README: all listed values are machine-learned estimates of what the stated method would give and should not be cited as calculations or measurements. Some random noise has been added.

The estimated HSE06 defect binding energy (pair and separate parts all uncharged, positive means bound) for SiGe, ordered as zinc blende (the real alloy is random) containing the Co-on-Si substitution and a single Zr atom replacing Si as nearest neighbours is 0.7 eV.
In estimated r2SCAN, the relaxed separation energy per unit area associated with the Cr(110)/fluorite-type SrF2(111) stack with B at 0.89 monolayer coverage between the layers (remark: not checked against measurements) is 0.3 J/m2.
Within the estimated HSE06 approximation, the interstitial binding energy (relative to the existing neutral cluster and a distant neutral interstitial, positive if bound) for the complex formed when the Ni interstitial joins the B2V cluster in Ge (Fd-3m) takes the value 3.3 eV.
For a layer of NiAl(110) on a substrate of TiO2-ended SrTiO3(001) (cubic perovskite structure) with 6.6 atoms of Zr per square nanometre sandwiched between them (remark: not checked against measurements), the work of separation expected from estimated r2SCAN is 2.7 J/m².
For the work of separation (relaxed separated slabs minus the joined interface, per unit area, with the impurity on its preferred side) of the In(101)-on-LaGaO3(120) (orthorhombic perovskite structure) interface carrying F at a dose of 1.4e15 cm^-2 (remark: not checked against measurements), estimated r2SCAN yields 1.1 J/m².
Estimated HSE06 puts the binding energy (separated minus paired, all defects neutral) for one B atom in an interstitial position adjacent to Be on the Ge sublattice in Ge (Fd-3m) at about 1.98 eV.
At the estimated HSE06 level, the total complex binding energy (summed formation energies of the neutral constituents minus that of the neutral cluster) for a monovacancy with one Se and one Be substituted in its first shell in germanium is 3.6 eV.
Estimated HSE06 puts the pairwise binding energy for silicon with one Mo atom in an interstitial position sitting right next to the Fe interstitial (remark: all defects neutral) at 1.25 eV.
This section concerns one Ta atom in an interstitial position at the interface that Si(110) forms with Pt (remark: an idealized interface), whose bulk-to-interface segregation energy in estimated r2SCAN is about -2.3 eV.
The predicted neutral binding energy (referenced to the two isolated neutral defects, positive if pairing is favoured) for the nearest-neighbour configuration of N on the S sublattice and vanadium at an interstitial site in zinc-blende ZnS, using estimated HSE06, is about 4.2 eV.
The estimated r2SCAN result for the relaxed interfacial work of separation of Ag(111) on Mo-ended Mo3Si(001) (A15 structure) with 2.8 atoms/nm² of Zr between them (remark: not checked against measurements) is 2.2 J/m².
Turning to substitutional B on the Sc site as a nearest neighbour of the Co_i defect in bixbyite Sc2O3, the estimated HSE06 neutral binding energy (referenced to the two isolated neutral defects, positive if pairing is favoured) amounts to about 2.4 eV.
Estimated HSE06 pair binding energy (energy of the isolated neutral defects minus that of the neutral pair) for a pair of adjacent defects in SiGe, ordered as zinc blende (the real alloy is random) comprising the Zr interstitial and an interstitial Nb atom: about 1.6 eV.
The estimated HSE06 number for the incremental binding energy (separate cluster and interstitial minus the combined complex, all neutral) of the CV cluster in Si (Fd-3m) after capturing one B atom in an interstitial position is 6.2 eV.
For the relaxed adhesion energy (work per area to split the interface, minimized over which surface keeps the impurity) for Re(0001) on MoO2(-101) (tugarinovite structure) with 1.4e15 atoms/cm² of Zr where the two meet (remark: this method has passed no lab check, and failed one on pairs that react), the estimated r2SCAN+rVV10 value is about 4.9 J/m2.
